Estimates for ideal, clean interfaces

With surrogate r²SCAN+rVV10, we obtain for InGaAs2 (100) [zincblende (110)]/BaMgF4 (010) a work of separation W_sep of 0.61 J/m2.